Within ML-r²SCAN+rVV10, Th₄Bi₂Te [I4/mmm] is found to have a solar absorptance α_s (opaque) of 46.7 %.